Surrogate-model predictions

monoclinic HfO2 [P21/c], interstitial Be next to interstitial O by ML-HSE06 (remark: shallow levels aren't counted) => 0/-2 thermodynamic level (from VBM) 4.96 eV